Estimates, from a fitted model

compound | ML-estimated Debye temperature [K]
ZnSbS 254
AlAsS3 247
monoclinic Nd4Mg3Ge2 (P2/m) 259
triclinic K11Zn2Sb5 (P-1) 164
O3PdSr 396
Ge5S4 262
Ba2Mg3Ga 207
ScCr0.03Mn0.97C 499
YSiCRu2 380
tetragonal YRhGe (I4_1md) 332
Ge(WSe4)2 163
Nd2P3Ni 347
Sm2Re2O7 433
Ru0.1Mo0.9Si2 726
AsOs2 330
V2CoNi 414